Machine-learning estimates, not calculations

compound; space group; system; theory; migration barrier [eV]
silicon nitride; P6_3/m; diffusion of interstitial Ta, β-phase, 1+ charge state; ML-r²SCAN; 0.59
zinc(II) oxide; P6_3mc; diffusion of interstitial N, wurtzite, 3+ charge state; ML-estimated r²SCAN; 1.33
zirconium dioxide; P2_1/c; diffusion of interstitial Au, monoclinic, 1+ charge state; ML-HSE06; 2.27
silicon carbide; F-43m; diffusion of interstitial P, 3C, 5+ charge state; ML-HSE06; 3.77
titania; I4_1/amd; diffusion of interstitial Cr, anatase, 2+ charge state; surrogate r²SCAN; 1.02
tungsten disulphide; P6_3/mmc; diffusion of interstitial P, bulk 2H, 1+ charge state; surrogate HSE06; 0.88
gallium(III) oxide; C2/m; diffusion of interstitial Re, β-phase, 2+ charge state; surrogate HSE06; 1.39
Al2O3; C2/m; As migration by the vacancy mechanism, θ-phase, on Al's site, paired with a vacancy of Al, charge -1; estimated HSE06; 3.41
carbon; Fd-3m; diffusion of interstitial As, diamond-cubic, 1- charge state; estimated r²SCAN; 4.01
hafnia; P2_1/c; diffusion of interstitial Fe, monoclinic, 3+ charge state; estimated HSE06; 3.37
Ag; Fm-3m; Ta migration by the vacancy mechanism, fcc, on Ag's site, paired with a vacancy of Ag; estimated r²SCAN; 0.64
gallium(III) arsenide; F-43m; diffusion of interstitial Ge, zinc-blende, 2- charge state; estimated r²SCAN; 0.94
stannic oxide; P4_2/mnm; diffusion of interstitial Co, rutile, 1+ charge state; ML-estimated HSE06; 0.46
Si; Fd-3m; I migration by the interstitial mechanism, diamond-cubic, charge +1; ML-estimated r²SCAN; 1.76
gallium antimonide; F-43m; diffusion of interstitial W, zinc-blende, 2+ charge state; surrogate r²SCAN; 1.18
ZnTe; F-43m; W migration by the interstitial mechanism, zinc-blende, charge +2; ML-predicted r²SCAN; 1.22